{"compound": "(110) Ca3In2O6 surface", "space_group": "I4/mmm", "method": "ML-DFT (r2SCAN)", "ionization potential [eV]": 4.98}
{"compound": "(10-11) Mg2As2O7 surface", "space_group": "P-3", "method": "ML-DFT (r2SCAN)", "ionization potential [eV]": 7.98}
{"compound": "Na2ZnGeN2", "space_group": "Pm", "system": "(101) surface", "method": "ML-r2SCAN+rVV10", "ionization potential [eV]": 2.92}
{"compound": "(111) Ho3BiS6 surface", "space_group": "Ia-3", "method": "ML-DFT (r2SCAN)", "remark": "4f levels left out", "ionization potential [eV]": 5.84}
{"compound": "Li3NaTa2V2O12", "space_group": "Pn-3", "system": "(111) surface", "method": "ML-DFT (r2SCAN)", "ionization potential [eV]": 6.87}
{"compound": "(221) Mg7BeCd6Se2S8O4 surface", "space_group": "P-1", "method": "ML-r2SCAN+rVV10", "ionization potential [eV]": 5.98}
{"compound": "(101) AgAlBr4 surface", "space_group": "P-42c", "method": "ML-r2SCAN+rVV10", "ionization potential [eV]": 6.92}
{"compound": "(20-3) CsCuSc2S4 surface", "space_group": "P2/m", "method": "ML-r2SCAN+rVV10", "ionization potential [eV]": 4.08}
{"compound": "(010) Mg3Te2S surface", "space_group": "Cc", "method": "ML-DFT (r2SCAN)", "ionization potential [eV]": 6.15}
{"compound": "CuF2", "space_group": "Pbcn", "system": "(110) surface", "method": "ML-DFT (r2SCAN)", "ionization potential [eV]": 7.29}
{"compound": "(11-20) Na4MnCl6 surface", "space_group": "R-3c", "method": "ML-r2SCAN+U+rVV10", "ionization potential [eV]": 6.01}
{"compound": "SmAgTe2", "space_group": "Pnma", "system": "(001) surface", "method": "ML-r2SCAN+rVV10", "remark": "4f levels left out", "ionization potential [eV]": 5.52}